ML estimates for real and hypothetical materials (not first-principles results)

ML-DFT (r2SCAN) gives a (10-10) slab of BAs (boron arsenide) (P63mc) (from the bulk band edges) an ionization potential (IP) of 4.57 eV.

ML-r²SCAN+rVV10 with HSE06 band edges predicts that Fe(110)/BaO-ended BaSnO3(001) has an electron injection barrier of -0.62 eV.

ML-DFT (r2SCAN) gives amorphous Si43B39Co11Al7 oxynitride with 39% N (remark: a learned potential made the glass) a static relative permittivity of 5.74.

ML-DFT (r2SCAN) predicts that the (Mg_Pb + Pb_Mg) defect complex in Ni2PbMg3 (Fd-3m) (charge: 0) has a defect formation energy E_form of a closely spaced antisite pair of 0.88 eV.

ML-DFT (r2SCAN) predicts that Zr2O2SeS (P1) (at 300 K) has an isotopically pure lattice thermal conductivity of 7.7 W/m-K.

ML-hybrid DFT (HSE06) predicts that Al6In9Te22Pt3Au2 (I-42m) has a predicted bandgap of 0.00 eV.

ML-r²SCAN+rVV10 predicts that TlB3O6 (C2/c) has a K_0 of 102 GPa.

ML-r²SCAN with HSE06 band edges gives NiBi2 on a c-BN(110) substrate (remark: this method failed a lab check) an electron injection barrier of 2.32 eV.

ML-DFT (r2SCAN) gives LiLuSrN2 (P21/m) a K_0 of 85 GPa.

ML-DFT (r2SCAN) gives a (0 1 0) slab of AlYZnSiO6 (Pc) a surface energy γ of 1.39 J/m².

an ML model of the study of adsorption in HSE06 (starting from r²SCAN's structures) predicts that a (0 1 0) slab of AlRhSi (Fdd2) has a HSE06-calculated nitrogen adsorption energy ΔE_N of -0.32 eV.

an ML model of a dielectric-dependent hybrid + SOC predicts that a β-(AlxGa1−x)2O3 (x = 0.625)/β-(AlxGa1−x)2O3 (x = 0.375) heterostructure, pseudomorphic on β-Al0.25Ga1.75O3(010) (remark: this method failed a lab check) has a hole barrier from β-Al1.25Ga0.75O3 into β-Al0.75Ga1.25O3 of -0.09 eV.